# Estimates from a network trained on simulations for materials that may not exist (not simulated directly)

## MgNiZn intermetallic (space group P-62m, hexagonal)
ML-r2SCAN results
imaginary part of the dielectric constant at a wavelength of 633 nm: 17.7

## Fe4Ni intermetallic (space group Fmmm, orthorhombic)
ML-r2SCAN results
imaginary part of the dielectric constant at a wavelength of 633 nm: 18.5

## NiCu2Sn4 intermetallic (space group C2/m, monoclinic)
ML-r2SCAN results
imaginary part of the dielectric constant at a wavelength of 633 nm: 26.0

## Rh2FePd (space group R-3m)
ML-r2SCAN results
imaginary part of the dielectric constant at a wavelength of 633 nm: 27.2

## RhPd2Cu12Li3S11 (space group P4/mmm, tetragonal)
ML-r2SCAN results
imaginary part of the dielectric constant at a wavelength of 633 nm: 6.8

## Ti2VFe2 intermetallic (space group I4mm, tetragonal)
ML-r2SCAN results
imaginary part of the dielectric constant at a wavelength of 633 nm: 27.0

## Sc5YRu6 (space group Immm)
ML-r2SCAN results
imaginary part of the dielectric constant at a wavelength of 633 nm: 9.2

## strontium uranium yttrium selenide SrU3Y2Se6 (space group C2/m, monoclinic)
ML-r2SCAN+rVV10 results
imaginary part of the dielectric constant at a wavelength of 633 nm: 5.5

## Cs4Y6Zr3Ni3 (space group Pmm2)
ML-r2SCAN results
imaginary part of the dielectric constant at a wavelength of 633 nm: 14.7

## Sr2MgYTe4 (space group P2/m)
ML-r2SCAN+rVV10 results
imaginary part of the dielectric constant at a wavelength of 633 nm: 0.1

## calcium hafnium carbide CaHf5C6 (space group C2/m, monoclinic)
ML-r2SCAN results
imaginary part of the dielectric constant at a wavelength of 633 nm: 11.9

## Au4Cu11In2Mg15Ca6 (space group I-4m2, tetragonal)
ML-r2SCAN results
imaginary part of the dielectric constant at a wavelength of 633 nm: 8.3